Machine-learning estimates, not calculations

Compound, Space group, System, Method, Binding energy associated with v_Hf(-4) + v_Hf(-4) → v_Hf–v_Hf(-8) [eV]
HfO2, Pca21, vacancy on the Hf sublattice and the Hf monovacancy on neighbouring sites, ML-predicted HSE06, -1.44